Output of a DFT surrogate for real and hypothetical materials (not simulated directly)

SrSiO4 (I41/acd) by ML-DFT-r2SCAN -> cohesive energy Ec 5.58 eV/atom
Hf-Ta-Ga-Ni compound Hf2Ta4Ga3Ni6 (P-6) by ML-DFT-r2SCAN -> cohesive energy Ec 5.85 eV/atom
Yb3ErPb4O14 (ytterbium erbium lead oxide) (Fd-3m) by ML-DFT-r2SCAN -> cohesive energy Ec 5.02 eV/atom
Ba4Nb4ZnO15 (barium niobium zinc oxide) (Ima2) by ML-DFT-r2SCAN -> cohesive energy Ec 6.30 eV/atom
Ta2Ca4Ba2Te8O7 (C2/m) by ML-r²SCAN+rVV10 -> cohesive energy Ec 5.27 eV/atom
Ta-Pd-Pt compound Ta5Pd4Pt (P4/mmm) by ML-DFT-r2SCAN -> cohesive energy Ec 6.57 eV/atom
TaBaSi4 (tantalum barium silicide) (F222) by ML-r²SCAN+rVV10 -> cohesive energy Ec 5.24 eV/atom
Cr2La2Si2C (C2/m) by ML-DFT-r2SCAN -> cohesive energy Ec 5.03 eV/atom
CsNa2TaO4 (cesium sodium tantalum oxide) (I-42m) by ML-DFT-r2SCAN -> cohesive energy Ec 5.18 eV/atom
Mg3ScTlTe2H6Pd (P-1) by ML-DFT-r2SCAN -> cohesive energy Ec 2.89 eV/atom
Y-Rh-Ni compound YRh2Ni9 (P4/mmm) by ML-DFT-r2SCAN -> cohesive energy Ec 4.80 eV/atom
RbNaAgSn3P5 (P21) by ML-r²SCAN+rVV10 -> cohesive energy Ec 3.27 eV/atom
In6Mg3As7P (Cc) by ML-DFT-r2SCAN -> cohesive energy Ec 3.02 eV/atom
SrK2Sb2O7 (R-3) by ML-r²SCAN+rVV10 -> cohesive energy Ec 4.47 eV/atom
Sc2WN3 (scandium tungsten nitride) (I4/mmm) by ML-DFT-r2SCAN -> cohesive energy Ec 6.64 eV/atom
Au4GaGe3 (gold gallium germanide) (Pmm2) by ML-DFT-r2SCAN -> cohesive energy Ec 3.46 eV/atom
Al2Ba3O5Te (P4/mmm) by ML-DFT-r2SCAN -> cohesive energy Ec 5.64 eV/atom
Ta2AlSn (P4/nmm) by ML-DFT-r2SCAN -> cohesive energy Ec 5.78 eV/atom
FeCrS4 (iron chromium sulfide) (I-4) by ML-r²SCAN+rVV10 -> cohesive energy Ec 3.90 eV/atom
Sr3LaZn2Si6Pd9 (Pmn21) by ML-DFT-r2SCAN -> cohesive energy Ec 4.42 eV/atom
N6AuBi2 (C2/m) by ML-DFT-r2SCAN -> cohesive energy Ec 3.77 eV/atom
ThFe3Ge2 (thorium iron germanide) (P6/mmm) by ML-DFT-r2SCAN -> cohesive energy Ec 4.93 eV/atom
Y2Pt6AuB (R-3m) by ML-DFT-r2SCAN -> cohesive energy Ec 6.04 eV/atom
In3Te3I (Pnma) by ML-r²SCAN+rVV10 -> cohesive energy Ec 2.85 eV/atom
Bi3Li2NaSe3O3 (P-1) by ML-DFT-r2SCAN -> cohesive energy Ec 3.49 eV/atom
Pd-In compound Pd5In (C2/m) by ML-DFT-r2SCAN -> cohesive energy Ec 4.14 eV/atom
Hf3NbSi2 (P-62m) by ML-DFT-r2SCAN -> cohesive energy Ec 6.50 eV/atom
Na3SbSe4 (I-43m) by ML-DFT-r2SCAN -> cohesive energy Ec 2.90 eV/atom
Cs4OF2 (Cmmm) by ML-r²SCAN+rVV10 -> cohesive energy Ec 3.20 eV/atom
CoIrSb6 (cobalt iridium antimonide) (Pn-3) by ML-DFT-r2SCAN -> cohesive energy Ec 3.66 eV/atom
Li3Al3CdP2 (lithium aluminum cadmium phosphide) (C2/m) by ML-DFT-r2SCAN -> cohesive energy Ec 3.05 eV/atom
Ta-Zn compound Ta5Zn (Cmmm) by ML-DFT-r2SCAN -> cohesive energy Ec 6.85 eV/atom